Machine-learning estimates, not calculations

ML-predicted HSE06 run on 4H-SiC [P63mc], Pt in place of one Si atom beside Ga in place of one C atom finished: binding energy when E_F lies at mid-gap = 1.05 eV
surrogate HSE06 run on rutile TiO2, substitutional F on the O site adjacent to Li occupying one Ti site finished: neutral complex dissociation energy = 3.29 eV
ML-HSE06 run on ZB GaAs, In on Ga's site next to interstitial K finished: binding energy (positive if they attract) (In_Ga(0) + K_i(+1) → In_Ga–K_i(+1)) = 0.05 eV
surrogate HSE06 run on diamond cubic Si [Fd-3m], single Pd atom replacing Si in the first coordination shell of one Pd atom in place of a host Si atom finished: binding energy of the pair in charge state +2 = 0.89 eV
ML-HSE06 run on β-Si3N4, Nb replacing a Si atom next to Y at a Si site finished: binding energy (positive if they attract) (Nb_Si(-1) + Y_Si(-1) → Nb_Si–Y_Si(-2)) = -0.23 eV
ML-HSE06 run on 3C-GaP, interstitial Cu paired with a Cu atom at an interstitial site finished: binding energy (positive if they attract) (Cu_i(+1) + Cu_i(+1) → Cu_i–Cu_i(+2)) = -0.11 eV
ML-predicted HSE06 run on monoclinic HfO2, N_i defect paired with the Co interstitial at nearest-neighbour distance finished: binding energy (positive if they attract) (Co_i(+2) + N_i(0) → Co_i–N_i(+2)) = 0.78 eV
estimated HSE06 run on crystalline InGaZnO4, with Ga and Zn ordered in rows, Li at a site normally held by Ga immediately neighbouring Ge on the Zn sublattice finished: energy gain upon Ge_Zn(+2) + Li_Ga(0) → Ge_Zn–Li_Ga(+2) = 0.33 eV